Note: every value here is a machine-learned estimate of the named method's result; none was calculated or measured. Some random noise has been added.

ML-estimated r2SCAN+rVV10 puts the work of separation (relaxed, with the impurity staying on whichever surface gives the lower energy) for Fe(110) on Co-ended CoSi(111) (FeSi structure) with H at 1/3 monolayer coverage trapped beneath the film (remark: this method has passed no lab check, and failed one on pairs that react) at 3.4 J/m2.
For a system consisting of the Rh(111)/SiO2(111) (α-cristobalite structure) junction incorporating C at 5.7 atoms per nm² (remark: not checked against measurements), the ML-estimated r2SCAN work of separation (relaxed separated slabs minus the joined interface, per unit area, with the impurity on its preferred side) is 0.40 J/m2.
For the Ag(111)/scheelite-type CaMoO4(112) boundary decorated with 1.2e15 S atoms per square centimetre (remark: not checked against measurements), the relaxed interfacial work of separation expected from ML-estimated r2SCAN is 0.16 J/m2.
ML-estimated r2SCAN puts the relaxed separation energy per unit area for Ir(111) bonded to BaO-ended BaSnO3(001) (cubic perovskite structure) with an amount of O equivalent to 1/4 ML in between (remark: not checked against measurements) at about 0.5 J/m².
The short answer is that the ML-estimated r2SCAN relaxed work of separation (impurity left on the energetically preferred surface) for Ba(110) deposited over Al at an areal density of 5.5 nm^-2 on rock salt-type VC(110) (remark: not checked against measurements) is about 1.9 J/m².
Using ML-estimated r2SCAN+rVV10, we find that the relaxed work of separation (impurity left on the energetically preferred surface) for the interface between Sb(0001) and B-ended ZrB2(0001) (aluminium diboride structure) containing 3/4 ML of C (remark: this method has passed no lab check, and failed one on pairs that react) is 0.40 J/m2.
When the Rh(111)/IrO2(101) (rutile structure) stack with a sheet density of 1.0e15 Cl atoms per cm² between the layers (remark: this method has passed no lab check, and failed one on pairs that react) is treated with ML-estimated r2SCAN+rVV10, the relaxed film-substrate work of separation is 0.79 J/m2.
We consider a film of Cu(111) on lithium niobate-type LiNbO3(11-20) with 3.7 atoms of B per square nanometre at the interface (remark: not checked against measurements), for which the ML-estimated r2SCAN interfacial work of separation (both surfaces relaxed, impurity retained by the one that binds it more strongly) is 1.12 J/m².
ML-estimated r2SCAN predicts the relaxed work of adhesion for a layer of Pb(111) on a substrate of B-ended aluminium diboride-type TaB2(0001) with 10.8 C atoms per square nanometre sandwiched between them (remark: not checked against measurements) to be 0.0 J/m².
